Zn3SeS2 [Cc], at 300 K by ML-r²SCAN → median relaxation time τ of the heat carriers 97 ps
YAgSnSe3 [P3m1] by ML-r²SCAN → longitudinal g<sub>max</sub> 87 mV m/N
C19H17IO [P21] by ML-r2SCAN+rVV10 → valence-band separation E<sub>v1</sub> − E<sub>v2</sub> 0.00 eV
AuIr<sub>4</sub>Rh<sub>3</sub> [I4/mmm] by ML-r²SCAN → spin polarisation at the Fermi level 1 %